Surrogate-model predictions

ML-estimated r2SCAN+rVV10 run on Pm3̄m rubidium auride (110)/I4/mmm K₂MgH₄(001) finished: work of separation = 0.3 J/m²
ML-estimated r2SCAN+rVV10 run on Pm3̄m VIr₃(111)/P6₃/m praseodymium bromide (101̄0) (remark: this method failed a lab check: work of separation) finished: work of separation = 0.6 J/m²
ML-estimated r2SCAN+rVV10 run on Cmcm HfSi2(021) on R-3m Bi4Se3(0001) finished: work of separation = 0.7 J/m²
ML-estimated r2SCAN+rVV10 run on P2₁/c molybdenum dioxide (010)/P6̄m2 gallium selenide (0001) (remark: this method failed a lab check: work of separation) finished: work of separation = 0.2 J/m²
ML-estimated r2SCAN+rVV10 run on I4/mmm protactinium(101)/P6/mmm SrPd₅(101̄0) finished: work of separation = 5.5 J/m²
ML-estimated r2SCAN+rVV10 run on Pm3̄m ScPt(110)/F4̄3m yttrium platinum antimonide (110) (remark: this method failed a lab check: work of separation) finished: work of separation = 2.3 J/m²
ML-estimated r2SCAN+rVV10 run on Fm3̄m aluminum(111)/Pnma phosphorus pentoxide (100) (remark: this method failed a lab check: work of separation) finished: work of separation = 0.3 J/m²
ML-estimated r2SCAN+rVV10 run on Pm3̄m HoRh(110)/P6₃mc cadmium selenide (112̄0) (remark: this method failed a lab check: work of separation) finished: work of separation = 1.7 J/m²
ML-estimated r2SCAN+rVV10 run on I4/mcm Pt₃Ge(112)/Fd3̄m zinc aluminate (110) (remark: this method failed a lab check: work of separation) finished: work of separation = 1.5 J/m²
ML-estimated r2SCAN+rVV10 run on P6₃/mmc Ti₂AlC(0001)/P4/mbm rubidium tetrafluoroaluminate (001) (remark: this method failed a lab check: work of separation) finished: work of separation = 0 J/m²
ML-estimated r2SCAN+rVV10 run on Im3̄m niobium(110)/Fm3̄m nickel(111) finished: work of separation = 4.8 J/m²
ML-estimated r2SCAN+rVV10 run on I4/m Zr₅Te₄(100)/Fm3̄m sodium chloride (110) (remark: this method failed a lab check: work of separation) finished: work of separation = 0.5 J/m²
ML-estimated r2SCAN+rVV10 run on P6₃/mmc lanthanum(0001)/P6₃/mmc AuSn(0001) finished: work of separation = 3.2 J/m²
ML-estimated r2SCAN+rVV10 run on Ir(111) on LaInO3(100) (orthorhombic perovskite structure) (remark: this method failed a lab check: a work of adhesion's change between two substrates) finished: work of separation = 1.8 J/m²
ML-estimated r2SCAN+rVV10 run on Pnma CaTiO3(001) on F-43m ZnS(110) finished: work of separation = 1 J/m²
ML-estimated r2SCAN+rVV10 run on F4̄3m ErAuSn(110)/I4̄2d zinc tin arsenide (110) finished: work of separation = 1.6 J/m²